According to ML-r2SCAN, Al4 Fe6 Ga3 Mn2 Ti5 in P4/mmm has a shear wave velocity of 3.51 km s⁻¹.
At the ML-r2SCAN+rVV10 and r2SCAN level, Tl2Se5 (thallium selenide) in Cc shows a largest longitudinal piezoelectric stress constant of 1.33 C/m2.
At the ML-r2SCAN level, RuAs2O6 in P42/mnm shows a phonon free energy Fph(600 K) of -24 meV per atom.
According to ML-r2SCAN, Y4ZrCu5 intermetallic in P4/mmm has a R at λ = 450 nm of 34.3 %.